Within ML-r2SCAN, orthorhombic Sc14Nb3Ge3Mo2C6N4 in Cmm2 is found to have an optical reflectivity R at 450 nm of 42.3 %.